# Neural-network predictions for real and hypothetical materials (not simulated directly)

## strontium orthovanadate (0001)/hexagonal cobalt(10-10) interface
ML-r2SCAN+rVV10 results
remark: this method failed a lab check
work of separation: 1.20 J/m²

## zinc hexafluorostannate (11-20)/titanium nitride (100) interface
ML-r2SCAN+rVV10 results
remark: this method failed a lab check
work of separation: 1.61 J/m²

## rubidium hydride (110)/barium zinc oxysulfide (010) interface
ML-r2SCAN+rVV10 results
remark: this method failed a lab check
work of separation: 0.47 J/m²

## strontium nitride bromide (10-14)/silicon(100) interface, lattice match 4
ML-r2SCAN+rVV10 results
remark: this method failed a lab check
work of separation: 1.38 J/m²